Estimated by a model fitted to DFT

| Compound | Method | Remark | Work per unit area to separate the interface into two free surfaces [J/m2] |
|---|---|---|---|
| LaGa$_{2}$(10$\bar{1}$1)/Na(110) interface | ML-r2SCAN+rVV10 | - | 0.97 |
| P4/mmm NbIr(110) on C2/m Nb6C5(021) | ML-r2SCAN+rVV10 | - | 4.55 |
| NbRu(101)/Ag$_{2}$F(01$\bar{1}$1) interface | ML-r2SCAN+rVV10 | - | 2.82 |
| Nb$_{5}$Se$_{4}$(100)/TbZn(110) interface | ML-r2SCAN+rVV10 | - | 1.55 |
| ScPt(110)/Pb$_{2}$O$_{3}$(100) interface | ML-r2SCAN+rVV10 | this method failed a lab check: work of separation | 2.72 |
| ZrH$_{2}$(112)/hexagonal Co(10$\bar{1}$1) interface | ML-r2SCAN+rVV10 | - | 2.94 |
| F-43m GaSb(110) on Pnnm OsSb2(010) | ML-r2SCAN+rVV10 | - | 1.38 |
| Pnma NiSi(001) on Fm-3m La(100) | ML-r2SCAN+rVV10 | - | 3.17 |